Neural-network predictions for materials that may not exist

Q: What does ML-r²SCAN+rVV10 give for a Pt<sub>3</sub>Sn(111)/N-terminated Ti<sub>3</sub>AlN(111) stack (remark: this method failed a lab check)?
A: The separation work is 3.38 J/m2.

Q: What does ML-r²SCAN+rVV10 give for an AgMg(110)/TiN(001) stack (remark: this method failed a lab check)?
A: The separation work is 1.31 J/m2.

Q: What does ML-r²SCAN+rVV10 give for a Ni(001)/Ti-terminated Ti<sub>3</sub>SiC<sub>2</sub>(0001) stack (remark: this method failed a lab check)?
A: The separation work is 5.47 J/m2.

Task: estimate the ML-r²SCAN+rVV10 result for a Zn(0001)/MoB<sub>2</sub>(01−12) stack (remark: this method failed a lab check).
Answer: separation work 2.52 J/m2

Q: What does ML-r²SCAN+rVV10 give for a Rh(001)/OsB<sub>2</sub>(210) stack (remark: this method failed a lab check)?
A: The separation work is 4.38 J/m2.

Q: What does ML-r²SCAN+rVV10 give for a CuAu(101)/YB<sub>2</sub>(10−11) stack (remark: this method failed a lab check)?
A: The separation work is 2.65 J/m2.

Task: estimate the ML-r²SCAN+rVV10 result for a TiN(001)/B<sub>2</sub>O<sub>3</sub>(01−11) stack (remark: this method failed a lab check).
Answer: separation work 0.40 J/m2

Task: estimate the ML-r²SCAN+rVV10 result for Al3Sc(111) on WO3(001) (monoclinic tungsten trioxide structure) (remark: this method failed a lab check).
Answer: separation work 1.68 J/m2